Properties predicted by machine learning for real and hypothetical materials.

ML-HSE06 + SOC gives the InAs–Al0.625Ga0.375As0.125Sb0.875 heterointerface on a (001) AlAs0.625Sb0.375 substrate (remark: this method failed a lab check) a CBO (Al0.625Ga0.375As0.125Sb0.875 relative to InAs) of 1.08 eV. ML-HSE06 + SOC gives AlAs0.4375Sb0.5625/In0.6875Al0.3125As on In0.75Al0.25As(001) (remark: this method failed a lab check) a CBO (In0.6875Al0.3125As relative to AlAs0.4375Sb0.5625) of -0.70 eV.